Q: What does ML-r2SCAN+rVV10 give for CoAl(110) on a Ta-terminated TaB2(0001) (aluminium diboride type) substrate (remark: this method failed a lab check)?
A: The work of separation is 5.03 J/m².

Task: estimate the ML-r2SCAN+rVV10 result for NiAl(110) on an IrO2(101) (rutile type) substrate (remark: this method failed a lab check).
Answer: work of separation 3.06 J/m²

Q: What does ML-r2SCAN+rVV10 give for Mo(110) on a LiTaO3(10−10) (lithium niobate type) substrate (remark: this method failed a lab check)?
A: The work of separation is 1.79 J/m².

Task: estimate the ML-r2SCAN+rVV10 result for Ir(001) on WSi2(001) (molybdenum disilicide structure) (remark: this method failed a lab check).
Answer: work of separation 5.55 J/m²

Q: What does ML-r2SCAN+rVV10 give for RuAl(110) on a BaO-terminated BaZrO3(001) (cubic perovskite type) substrate (remark: this method failed a lab check)?
A: The work of separation is 0.87 J/m².

Task: estimate the ML-r2SCAN+rVV10 result for Ti(0001) on a MoB(110) (α-MoB type) substrate (remark: this method failed a lab check).
Answer: work of separation 4.98 J/m²

Task: estimate the ML-r2SCAN+rVV10 result for Sn(100) on a ZnO(10−10) (wurtzite type) substrate (remark: this method failed a lab check).
Answer: work of separation 0.94 J/m²

Q: What does ML-r2SCAN+rVV10 give for Cu3Au(111) on a RhSi(001) (FeSi type) substrate (remark: this method failed a lab check)?
A: The work of separation is 2.69 J/m².

Task: estimate the ML-r2SCAN+rVV10 result for Co(0001) on a MoSi2(101) (molybdenum disilicide type) substrate (remark: this method failed a lab check).
Answer: work of separation 4.09 J/m²

Task: estimate the ML-r2SCAN+rVV10 result for Fe(110) on a LiNbO3(11−20) (lithium niobate type) substrate (remark: this method failed a lab check).
Answer: work of separation 1.78 J/m²

Q: What does ML-r2SCAN+rVV10 give for CuZn(110) on a MoO3(100) (molybdite type) substrate (remark: this method failed a lab check)?
A: The work of separation is 0.82 J/m².

Task: estimate the ML-r2SCAN+rVV10 result for Cu(001) on B-ended HfB2(0001) (aluminium diboride structure) (remark: this method failed a lab check).
Answer: work of separation 4.21 J/m²